{"compound": "Cs9K7Tl3HF20", "space_group": "P1", "method": "ML-r2SCAN", "vibrational free energy F_vib at T = 298 K [meV per atom]": -41}
{"compound": "Cs2RbCoF6", "space_group": "Immm, orthorhombic", "method": "ML-r²SCAN+U", "vibrational free energy F_vib at T = 298 K [meV per atom]": -25}
{"compound": "Mg2PtTiS6", "space_group": "Fm-3m, cubic", "method": "ML-r2SCAN", "vibrational free energy F_vib at T = 298 K [meV per atom]": 2}
{"compound": "ZnV2S6", "space_group": "P-4n2, tetragonal", "method": "ML-r2SCAN", "vibrational free energy F_vib at T = 298 K [meV per atom]": 7}
{"compound": "Li2Ca2NdYF12", "space_group": "Pc, monoclinic", "method": "ML-r2SCAN", "vibrational free energy F_vib at T = 298 K [meV per atom]": 18}
{"compound": "AgZnCrF6", "space_group": "P-1, triclinic", "method": "ML-r²SCAN+U", "vibrational free energy F_vib at T = 298 K [meV per atom]": 8}
{"compound": "CaPd(LaO3)2", "space_group": "R-3", "method": "ML-r2SCAN", "vibrational free energy F_vib at T = 298 K [meV per atom]": 23}
{"compound": "FePd5Cu2", "space_group": "Fmm2", "method": "ML-r2SCAN", "vibrational free energy F_vib at T = 298 K [meV per atom]": -28}
{"compound": "CuIn6WO12", "space_group": "P-1, triclinic", "method": "ML-r²SCAN+U", "vibrational free energy F_vib at T = 298 K [meV per atom]": 29}
{"compound": "NaGaO2", "space_group": "P41212", "method": "ML-r2SCAN", "vibrational free energy F_vib at T = 298 K [meV per atom]": 31}
{"compound": "V12Co3Ni15W2", "space_group": "Cm, monoclinic", "method": "ML-r2SCAN", "vibrational free energy F_vib at T = 298 K [meV per atom]": 0}
{"compound": "GaAg2BTe2SeS", "space_group": "P2/m", "method": "ML-r²SCAN+rVV10", "vibrational free energy F_vib at T = 298 K [meV per atom]": -31}
{"compound": "TeRh2N2", "space_group": "P3221, trigonal", "method": "ML-r2SCAN", "vibrational free energy F_vib at T = 298 K [meV per atom]": 20}
{"compound": "SrGa2(P2O7)2", "space_group": "P-1, triclinic", "method": "ML-r2SCAN", "vibrational free energy F_vib at T = 298 K [meV per atom]": 74}
{"compound": "TcFeSb", "space_group": "F-43m, cubic", "method": "ML-r2SCAN", "vibrational free energy F_vib at T = 298 K [meV per atom]": -13}
{"compound": "TiTaC2", "space_group": "R-3m, rhombohedral", "method": "ML-r2SCAN", "vibrational free energy F_vib at T = 298 K [meV per atom]": 54}